Estimates, from a fitted model

Columns: ML-estimated melting point [kelvin]; ML-estimated Debye temperature [kelvins]; ML-estimated formation enthalpy [eV/at.]
C₁₆H₁₈O₄Ta₄: 687 280 -0.33
Ca₅Si₄: 1485 400 -0.54
MgO₁₂Rb₂Si₅: 1436 500 -3.04
Cd₂Ga₄In₂S₁₁: 1275 250 -0.86
NbPSe3: 1128 230 -0.64
AlB₄: 1749 950 -0.07
Br₅InTi₂: 864 150 -1.30
SnNi2: 1326 310 -0.23
Cr₃CsErMn₃S₁₄: 1198 270 -1.00
Cl₆Ga₂Zr: 584 170 -1.57
Br₅Cs₃Pt: 825 110 -1.52
TaIrC2: 2326 400 -0.20
BeCO₄Rb₂: 1220 310 -2.22
Na3Zr6BeBr15 (C2/c): 970 180 -1.57
SeZr: 2230 350 -1.45
KNi13: 1573 410 0.02